Output of a DFT surrogate for real and hypothetical materials (not first-principles results):

Calculations on Fm-3m Cu(111) on a F-43m CdS(110) substrate with ML-r²SCAN+rVV10 (remark: this method failed a lab check) yield a separation work of 1.29 J m⁻².
Calculations on Fm-3m ThGe(100) on a P4/mmm TaRu(101) substrate, fit 2 with ML-r²SCAN+rVV10 (remark: this method failed a lab check) yield a separation work of 3.04 J m⁻².
Calculations on P4<sub>2</sub>/mnm IrO<sub>2</sub>(110) on a Cmce Ta<sub>3</sub>I<sub>7</sub>(110) substrate with ML-r²SCAN+rVV10 (remark: this method failed a lab check) yield a separation work of 0.73 J m⁻².
With ML-r²SCAN+rVV10, we obtain for I4/mcm SrS<sub>2</sub>(112) on a P6<sub>3</sub>/mmc PtSn(10-10) substrate (remark: this method failed a lab check) a separation work of 1.00 J m⁻².
Calculations on P-3m1 ZrSe<sub>2</sub>(0001) on a P-4m2 AlGaAs<sub>2</sub>(001) [zincblende (100)] substrate with ML-r²SCAN+rVV10 (remark: this method failed a lab check) yield a separation work of 0.36 J m⁻².
With ML-r²SCAN+rVV10, we obtain for Fm-3m Au(100) on a F-43m ThNiSn(110) substrate (remark: this method failed a lab check) a separation work of 2.70 J m⁻².
Calculations on F-43m SiC(110) on an I4/mmm Dy<sub>2</sub>O<sub>2</sub>Te(103) substrate with ML-r²SCAN+rVV10 (remark: this method failed a lab check) yield a separation work of 1.71 J m⁻².
Calculations on Fm-3m Rb<sub>2</sub>S(111) on a Fddd Ag<sub>2</sub>SO<sub>4</sub>(111) substrate with ML-r²SCAN+rVV10 (remark: this method failed a lab check) yield a separation work of 0.90 J m⁻².
With ML-r²SCAN+rVV10, we obtain for Pbcn Mo<sub>2</sub>C(101) on a P-3m1 SrMg<sub>2</sub>N<sub>2</sub>(0001) substrate (remark: this method failed a lab check) a separation work of 2.36 J m⁻².
With ML-r²SCAN+rVV10, we obtain for Fm-3m PtSn2(111) on Cmc21 WP2(010) (remark: this method failed a lab check) a separation work of 1.08 J m⁻².
With ML-r²SCAN+rVV10, we obtain for Pm-3m ScPd<sub>3</sub>(111) on a P3<sub>1</sub>21 B<sub>2</sub>O<sub>3</sub>(01-11) substrate (remark: this method failed a lab check) a separation work of 0.74 J m⁻².
Calculations on Ia-3 Y<sub>2</sub>O<sub>3</sub>(110) on a Pnma Fe<sub>3</sub>C(110) substrate with ML-r²SCAN+rVV10 (remark: this method failed a lab check) yield a separation work of 1.85 J m⁻².
With ML-r²SCAN+rVV10, we obtain for P21/c Ba2TiO4(10-1) on P-6m2 WC(11-20) (remark: this method failed a lab check) a separation work of 2.00 J m⁻².
With ML-r²SCAN+rVV10, we obtain for Fm-3m NaI(100) on a P4mm BaTiO<sub>3</sub>(100) substrate (remark: this method failed a lab check) a separation work of 0.57 J m⁻².
With ML-r²SCAN+rVV10, we obtain for Fm-3m Xe(100) on a Fdd2 Au<sub>2</sub>O<sub>3</sub>(110) substrate (remark: this method failed a lab check) a separation work of 0.32 J m⁻².
With ML-r²SCAN+rVV10, we obtain for Pnma BiCuS<sub>2</sub>(001) on a Fm-3m Au(100) substrate (remark: this method failed a lab check) a separation work of 1.07 J m⁻².